# Neural-network predictions for possibly hypothetical materials

non-crystalline GaAlOx (Ga:Al = 71:29) was studied in ML-r2SCAN+rVV10 (remark: a learned potential made the glass), where its formation energy equals -2.35 eV/atom.

non-crystalline Al0.45Hf0.36Mg0.19Ox was studied in ML-r2SCAN+rVV10 (remark: a learned potential made the glass), where its formation energy equals -3.39 eV/atom.

non-crystalline BNH (atomic ratio B:N:H = 67:11:22, 2.498 g/cm3) was studied in ML-r2SCAN+rVV10 (remark: a learned potential made the glass), where its formation energy equals 0.00 eV/atom.

Within ML-r2SCAN+rVV10, non-crystalline Zr-Hf-O (cation ratio Zr:Hf = 60:40) (remark: a learned potential made the glass) is found to have a formation energy of -3.69 eV/atom.

amorphous Ga71Nb29 oxide was studied in ML-r2SCAN+rVV10 (remark: a learned potential made the glass), where its formation energy equals -2.29 eV/atom.

amorphous Si76B15Al9 oxide was studied in ML-r2SCAN+rVV10 (remark: a learned potential made the glass), where its formation energy equals -2.92 eV/atom.

non-crystalline Zr0.53Te0.33S0.14 was studied in ML-r2SCAN+rVV10 (remark: a learned potential made the glass), where its formation energy equals -0.92 eV/atom.

Within ML-r2SCAN+rVV10, non-crystalline In0.58La0.2Sn0.18Al0.04Ox (remark: a learned potential made the glass) is found to have a formation energy of -2.22 eV/atom.

amorphous Al59Si24P17 oxide was studied in ML-r2SCAN+rVV10 (remark: a learned potential made the glass), where its formation energy equals -2.98 eV/atom.

Within ML-r2SCAN+rVV10, non-crystalline Se0.58Si0.22Ca0.2 (remark: a learned potential made the glass) is found to have a formation energy of -0.89 eV/atom.

non-crystalline Te0.59Sb0.18Ge0.15As0.08 was studied in ML-r2SCAN+rVV10 (remark: a learned potential made the glass), where its formation energy equals 0.05 eV/atom.

Within ML-r2SCAN, a-Co0.65B0.27Si0.08 (remark: a learned potential made the glass) is found to have a formation energy of -0.06 eV/atom.

Within ML-r2SCAN+rVV10, non-crystalline Se0.49Ge0.3Te0.21 (remark: a learned potential made the glass) is found to have a formation energy of -0.12 eV/atom.

non-crystalline Co0.59B0.34Si0.07 was studied in ML-r2SCAN (remark: a learned potential made the glass), where its formation energy equals -0.07 eV/atom.

Within ML-r2SCAN+rVV10, non-crystalline lanthanum silicon zirconium oxynitride (La0.49Si0.43Zr0.08O0.636N0.746) (remark: a learned potential made the glass) is found to have a formation energy of -2.38 eV/atom.

non-crystalline Al0.48Sn0.27Ge0.19W0.06Ox was studied in ML-r2SCAN+rVV10 (remark: a learned potential made the glass), where its formation energy equals -2.38 eV/atom.